Machine-learning estimates, not calculations

crystal & symmetry & system & functional & remark & result \\
\hline
zinc-blende AlAs & F-43m & F on As's site next to Ga on Al's site & ML-HSE06 & - & binding energy (positive if they attract) (F_As(+2) + Ga_Al(0) → F_As–Ga_Al(+2)) 0.22 eV \\
diamond cubic Si & - & nearest-neighbour configuration of the Mn_i defect and a single Mn interstitial & ML-estimated HSE06 & - & binding energy at E_F = the conduction band's bottom 1.13 eV \\
CaF2 & Fm-3m & Hf(i) in charge state +4, fluorite-type & surrogate r2SCAN & - & migration energy 2.94 eV \\
beta-Ga2O3 & C2/m & first-neighbour pair formed by substitutional Fe on the Ga site and the Al-on-Ga substitution & estimated HSE06 & - & binding energy of the pair in charge state +1 0.03 eV \\
α-Al2O3 & - & Cd on Al's site next to Mg on Al's site & ML-HSE06 & - & binding energy (positive if they attract) (Fermi level at the conduction band's bottom) -0.47 eV \\
rutile SnO2 & - & one O atom in an interstitial position as a nearest neighbour of Ta at a site normally held by Sn & ML-predicted HSE06 & - & binding energy with pair and constituents neutral 1.22 eV \\
2H-WSe2 & - & complex of a single Li interstitial and Na on the W sublattice at nearest-neighbour separation & surrogate HSE06 & - & equilibrium binding energy at the valence band's top 0.44 eV \\
ZnO & P63mc & mobile interstitial Mo [0], wurtzite & ML-estimated HSE06 & - & migration barrier 1.26 eV \\
zinc-blende GaAs & - & extra, interstitial beryllium atom next to an extra, interstitial chlorine atom & surrogate HSE06 & - & pair binding energy (Be_i(+2) + Cl_i(-1) → Be_i–Cl_i(+1)) 1.19 eV \\
HfO2 & Pca21 & Re on Hf's site next to Zr on Hf's site & estimated HSE06 & shallow levels aren't counted & transition level above valence band (-1/-2) 4.96 eV \\
monoclinic ZrO2 & - & complex of germanium substituting for zirconium and tungsten replacing a zirconium atom & surrogate HSE06 & - & binding energy (positive if they attract) (Fermi level at the conduction band's bottom) -0.25 eV \\
zinc-blende GaP & - & complex of N in place of one P atom and Na replacing a Ga atom & ML-estimated HSE06 & shallow levels aren't counted & (0/-1) level measured from the valence band maximum 0.23 eV \\
wurtzite GaN & - & complex of a C atom occupying a Ga site and Cu on the Ga site & ML-estimated HSE06 & - & binding energy (positive if they attract) (C_Ga(+1) + Cu_Ga(-1) → C_Ga–Cu_Ga(0)) 1.11 eV \\
wurtzite BeO & - & one C atom in place of a host O atom and the F-on-O substitution side by side & ML-predicted HSE06 & - & reaction energy gain for C_O(-2) + F_O(-1) → C_O–F_O(-3) -0.1 eV \\
zinc-blende ZnTe & - & As substituting Te and migrating via a Te vacancy in charge state -1 & surrogate r2SCAN & - & kinetic barrier to long-range diffusion 2.05 eV \\
zinc-blende BAs & - & nearest-neighbour pair of Te at a site normally held by As and C occupying one B site & ML-estimated HSE06 & - & binding energy for C_B(0) + Te_As(+1) → C_B–Te_As(+1) 0.25 eV \\
SiC & - & In on the Si site paired with a Si vacancy in charge state -2, 3C & ML-r2SCAN & - & kinetic barrier to long-range diffusion 3.87 eV \\
rutile (TiO2) & - & Y-on-Ti substitution paired with Al occupying one Ti site at nearest-neighbour distance & ML-HSE06 & shallow levels aren't counted & transition level for 0/-2 relative to the VBM 0.69 eV \\
α-quartz SiO2 & P3221 & one Zr atom in place of a host Si atom in the first coordination shell of Be on the Si sublattice & estimated HSE06 & - & binding energy (positive if they attract) (Fermi level at mid-gap) 0.27 eV \\
HfZrO4 & Pc & nearest-neighbour configuration of substitutional Y on the Zr site and a vacancy on the Zr sublattice, an ordered alloy & surrogate HSE06 & shallow levels aren't counted & transition level below conduction band (0/-1) 4.51 eV \\
rutile GeO2 & - & Cl substituting for O immediately neighbouring Zn at a site normally held by Ge & ML-HSE06 & shallow levels aren't counted & 0/-1 level relative to the VBM 0.91 eV \\
molybdenite (MoS2) & P63/mmc & Ga-on-Mo substitution next to one Al atom in place of a host Mo atom & surrogate HSE06 & - & association energy for Al_Mo(-1) + Ga_Mo(-1) → Al_Mo–Ga_Mo(-2) 0.13 eV \\
MgO & Fm-3m & first-neighbour pair formed by the V_O defect and one K atom in an interstitial position & surrogate HSE06 & - & binding energy, neutral complex from neutral partners 0.77 eV \\
germanium & - & As_Ge-Pt_Ge complex & ML-predicted HSE06 & - & binding energy (positive if they attract) (Fermi level at mid-gap) 0.55 eV \\
wurtzite AlN & - & Hf_Al-Nb_Al complex & estimated HSE06 & shallow levels aren't counted & ε(+1/0) above the valence band maximum 4.33 eV \\
diamond (C) & - & complex of substitutional Ti on the C sublattice and a Cr atom at an interstitial site & surrogate HSE06 & - & equilibrium binding energy at the conduction band's bottom 2.13 eV \\
fluorite CeO2 & - & complex of Ga substituting for Ce and a Li atom at an interstitial site & surrogate HSE06 & shallow levels aren't counted & -1/-2 thermodynamic level (from VBM) 3.33 eV \\
Sc2O3 & Ia-3 & As on interstitial sites in charge state +3, bixbyite & ML-predicted HSE06 & - & activation energy for migration 1.97 eV \\
zinc-blende ZnS & - & Cu_Zn–V_Zn complex in charge state -2 & ML-predicted r2SCAN & - & migration barrier 1.27 eV \\
sinoite (Si2N2O) & - & single B atom replacing Si and one Se atom in place of a host N atom side by side & estimated HSE06 & - & binding energy (positive if they attract) (Fermi level at the conduction band's bottom) -0.22 eV \\
InGaZnO4 & P2/m & Mg_Zn-Si_In pair, an ordered alloy & surrogate HSE06 & - & complex binding energy with E_F at the conduction band's bottom 0.08 eV \\
tungstenite (WS2) & P63/mmc & Y_W-H_i complex & estimated HSE06 & - & neutral complex dissociation energy 2.03 eV \\